formula & symmetry & system & method & result \\
\hline
As1 Ga4 N3 & I$\bar{4}$2m, tetragonal & temperature: 300 & ML-DFT (r2SCAN) & average lattice thermal conductivity κ$_{L}$ at 300 K without isotope scattering (Boltzmann transport equation, r2SCAN) 69 W/m-K \\
Ba3Pb6Te2Se7 & P-31m & at 300 K & ML-r2SCAN+rVV10 & monoisotopic lattice thermal conductivity 0.83 W/m-K \\
As3 P1 Sn2 Zn2 & C2, monoclinic & - & ML-r2SCAN+rVV10 & average lattice thermal conductivity κ$_{L}$ at 300 K without isotope scattering (Boltzmann transport equation, r2SCAN) 19.3 W/m-K \\
Ag2 Cd1 Se2 Sn1 Te2 & C2, monoclinic & temperature: 300 & ML-r2SCAN+rVV10 & average lattice thermal conductivity κ$_{L}$ at 300 K without isotope scattering (Boltzmann transport equation, r2SCAN) 0.54 W/m-K \\
AcGaN$_{2}$ (actinium gallium nitride) & P2$_{1}$/c, monoclinic & temperature: 300 & ML-DFT (r2SCAN) & average lattice thermal conductivity κ$_{L}$ at 300 K without isotope scattering (Boltzmann transport equation, r2SCAN) 2.38 W/m-K \\
As3 K1 Si8 & P2$_{1}$/m, monoclinic & temperature: 300 & ML-DFT (r2SCAN) & average lattice thermal conductivity κ$_{L}$ at 300 K without isotope scattering (Boltzmann transport equation, r2SCAN) 4.6 W/m-K \\
Al$_{6}$IrO$_{12}$ (aluminum iridium oxide) & R$\bar{3}$, rhombohedral & at 300 K & ML-DFT (r2SCAN) & monoisotopic lattice thermal conductivity 9.3 W/m-K \\
Zn3AlPS3 & Pc & temperature: 300 & ML-r2SCAN+rVV10 & average lattice thermal conductivity κ$_{L}$ at 300 K without isotope scattering (Boltzmann transport equation, r2SCAN) 17.9 W/m-K \\